# Values estimated by a neural network for materials that may not exist (not simulated directly)

| crystal | theory | conduction offset (film less substrate) [eV] |
|---|---|---|
| I41/amd YPO4(110) on P42/mnm SnO2(110) | ML-r2SCAN+rVV10 with HSE06 band edges | 4.65 |
| Lu2O3(110) covered by WSe2(0001) | ML-r2SCAN+rVV10 with HSE06 band edges | -3.31 |